Surrogate-model predictions

According to surrogate r²SCAN+rVV10, P-3m1 ZrTe2(0001) on Fm-3m Fe3Al(100) has an interface separation energy of 1.4 J m-2.